crystal  method  ρ [g/cc]
a-As41Sb15Te44  an ML model of a learned potential  5.54
a-(SrO)0.742(Al2O3)0.226(Ta2O5)0.031  an ML model of a learned potential  4.17
a-Si0.84Al0.12Ti0.04O1.181N0.506  an ML model of a learned potential  2.59
a-(SiO2)0.69(SrO)0.31  an ML model of a learned potential  3.01
amorphous Si55Ti25Mg20 oxide  an ML model of a learned potential  2.72
a-Ga17As12Se56S15  an ML model of a learned potential  4.11
a-(La2O3)0.575(SiO2)0.425  an ML model of a learned potential  5.41
amorphous Ga24Ge10Se53Te13  an ML model of a learned potential  4.61
a-Si0.87Ti0.09Mg0.04O1.001N0.64  an ML model of a learned potential  2.70
a-(Ta2O5)0.88(Y2O3)0.12  an ML model of a learned potential  6.09
a-Ge12Sb10Te43Se35  an ML model of a learned potential  5.06
a-(Ta2O5)0.278(SiO2)0.496(La2O3)0.226  an ML model of a learned potential  5.63
a-Ge17As16S67  an ML model of a learned potential  2.57
a-Si7Te21Se72  an ML model of a learned potential  4.35
a-Ga9As37Se10S44  an ML model of a learned potential  3.50
a-(La2O3)0.403(Al2O3)0.277(SiO2)0.319  an ML model of a learned potential  4.66
a-(Sc2O3)0.333(SiO2)0.582(La2O3)0.085  an ML model of a learned potential  3.59
amorphous La75Si19Sc6 oxide  an ML model of a learned potential  5.50
a-(TiO2)0.739(SiO2)0.174(Y2O3)0.087  an ML model of a learned potential  4.17
amorphous Si71Sr23Ti6 oxide  an ML model of a learned potential  2.82
a-Co41Sb13Te39Se7  an ML model of a learned potential  5.09
amorphous Ta61Sb36Sr3 oxynitride with 6% N  an ML model of a learned potential  5.98
amorphous Y54As30Ti16 oxide  an ML model of a learned potential  4.67
Al₀.₃₉Si₀.₃₁Y₀.₃O₁.₆₅ glass  an ML model of a learned potential  3.46